ML-RPBE gives the (100) surface of Cs3Rh4H4 in I-43m a specific surface energy of 0.2 J m-2. ML-r2SCAN meta-GGA predicts that orthorhombic Ag2Ni2In4ZnCa5 in #63 has a bulk modulus K of 53 GPa. ML-HSE06 hybrid DFT gives Yb2ScPO6 in I4/m a predicted Eg of 1.9 eV. ML-r²SCAN+U+rVV10 predicts that monoclinic Fe3H11Rh2C9O12 in #8 has a bulk modulus K of 31 GPa. ML-r²SCAN+D4 gives hexagonal TiZr3Hf2 in #187 a predicted Eg of 0.0 eV. ML-r2SCAN meta-GGA predicts that Ti2PdGe2 in P4/mbm has an ωp of 2.1 eV. ML-r²SCAN+rVV10 with HSE06 band edges predicts that a Sb(0001) contact to LaNbO4(010), fit 2 (remark: this method failed a lab check) has a barrier height ΦBn of 1.5 eV. ML-r²SCAN with HSE06 band edges gives a VB/BeTe(001) Schottky contact (remark: this method failed a lab check) a barrier height ΦBn of 1.9 eV.